Machine-learning estimates, not calculations

disilicon dinitride oxide (Si₂N₂O) (Cmc2₁, #36), chromium–titanium defect pair (Crᵢ–Ti_Si)
functional: ML-HSE06
remark: shallow levels aren't counted
(2+/+) level's depth below the conduction band minimum: 5.45 eV

zinc-blende GaP (F-43m), K on Ga's site next to Mn on Ga's site
functional: ML-HSE06
remark: shallow levels aren't counted
(0/-) level's depth below the conduction band minimum: 1.65 eV

ZnTe (F-43m), Ca on Zn's site next to W on Zn's site
functional: estimated HSE06
remark: shallow levels aren't counted
(0/-) level's depth below the conduction band minimum: 0.24 eV

rutile SnO2 (P42/mnm), Cd on Sn's site next to a vacancy of Sn
functional: estimated HSE06
remark: shallow levels aren't counted
(2-/3-) level's depth below the conduction band minimum: 0.01 eV

4H-carborundum (P6₃mc, #186), magnesium–fluorine defect pair (MgC–FC)
functional: surrogate HSE06
remark: shallow levels aren't counted
(+/0) level's depth below the conduction band minimum: 1.3 eV

wurtzite AlN (P63mc), Si on N's site next to interstitial Cr
functional: ML-HSE06
remark: shallow levels aren't counted
(2+/+) level's depth below the conduction band minimum: 3.91 eV

2H-tungsten(IV) selenide (P6₃/mmc, #194), phosphorus–germanium defect pair (PSe–GeW)
functional: estimated HSE06
remark: shallow levels aren't counted
(0/-) level's depth below the conduction band minimum: 1.23 eV

rhombohedral lanthanum aluminium oxide, chromium–manganese defect pair (Crᵢ–Mn_La)
functional: surrogate HSE06
remark: shallow levels aren't counted
(3+/2+) level's depth below the conduction band minimum: 3.96 eV

β-trisilicon tetranitride, oxygen–indium defect pair (Oᵢ–In_Si)
functional: ML-predicted HSE06
remark: shallow levels aren't counted
(0/-) level's depth below the conduction band minimum: 4.86 eV

low quartz (silicon(IV) oxide), potassium–tin defect pair (Kᵢ–Sn_Si)
functional: ML-HSE06
remark: shallow levels aren't counted
(+/-) level's depth below the conduction band minimum: 2.8 eV

alpha-Al2O3 (R-3c), Fe on Al's site next to Ga on Al's site
functional: surrogate HSE06
remark: shallow levels aren't counted
(0/-) level's depth below the conduction band minimum: 3.87 eV

InGaZnO4 (P2/m), K on Ga's site next to a vacancy of In, an ordered alloy
functional: ML-estimated HSE06
remark: shallow levels aren't counted
(3-/4-) level's depth below the conduction band minimum: 0.7 eV

cubic boron monoarsenide, cobalt–vacancy defect pair (Coᵢ–V_B)
functional: ML-predicted HSE06
remark: shallow levels aren't counted
(0/-) level's depth below the conduction band minimum: 1.25 eV

wurtzite GaN (P63mc), Mn on Ga's site next to interstitial K
functional: estimated HSE06
remark: shallow levels aren't counted
(+/0) level's depth below the conduction band minimum: 2 eV

hafnon (hafnium(IV) silicate), vacancy–carbon defect pair (VO–CO)
functional: surrogate HSE06
remark: shallow levels aren't counted
(2+/+) level's depth below the conduction band minimum: 4.41 eV

C (Fd-3m), Se on C's site next to interstitial Cr
functional: ML-estimated HSE06
remark: shallow levels aren't counted
(+/0) level's depth below the conduction band minimum: 1.89 eV

HfO2 (Pca21), Ti on Hf's site next to interstitial H
functional: ML-HSE06
remark: shallow levels aren't counted
(+/0) level's depth below the conduction band minimum: 2.64 eV

h-boron nitride (P6₃/mmc, #194), nickel–hydrogen defect pair (Niᵢ–Hᵢ)
functional: ML-predicted HSE06
remark: shallow levels aren't counted
(+/0) level's depth below the conduction band minimum: 3.28 eV

ordered Hf₀.₅Zr₀.₅O₂ (Pc, #7), selenium–sodium defect pair (SeO–NaHf), ordered alloy structure
functional: ML-estimated HSE06
remark: shallow levels aren't counted
(3+/+) level's depth below the conduction band minimum: 4.17 eV

rutile GeO2 (P42/mnm), As on Ge's site next to In on Ge's site
functional: ML-predicted HSE06
remark: shallow levels aren't counted
(+/0) level's depth below the conduction band minimum: 3.67 eV

bixbyite diindium trioxide (Ia-3, #206), calcium–carbon defect pair (CaIn–CIn)
functional: surrogate HSE06
remark: shallow levels aren't counted
(+/0) level's depth below the conduction band minimum: 1.63 eV

zircon (ZrSiO₄), fluorine–zinc defect pair (Fᵢ–Zn_Zr)
functional: ML-HSE06
remark: shallow levels aren't counted
(0/-) level's depth below the conduction band minimum: 5.59 eV

2H-moly disulfide (P6₃/mmc, #194), tantalum–tantalum defect pair (TaMo–TaMo)
functional: ML-HSE06
remark: shallow levels aren't counted
(-/2-) level's depth below the conduction band minimum: 1.08 eV

cubic yttrium sesquioxide, tungsten–boron defect pair (WY–BY)
functional: estimated HSE06
remark: shallow levels aren't counted
(2+/+) level's depth below the conduction band minimum: 2.62 eV

zinc-blende InP (F-43m), Ga on P's site next to P on In's site
functional: ML-predicted HSE06
remark: shallow levels aren't counted
(2+/+) level's depth below the conduction band minimum: 1.05 eV

zinc-blende aluminium arsenide (F-43m, #216), hydrogen–molybdenum defect pair (Hᵢ–Mo_Al)
functional: ML-predicted HSE06
remark: shallow levels aren't counted
(+/0) level's depth below the conduction band minimum: 1.27 eV